Learned estimates of DFT results for known or invented materials:

We ran ML-r2SCAN on MnTi2N3 (P3m1) and found that its ρ_calc is 5.41 g cm⁻³.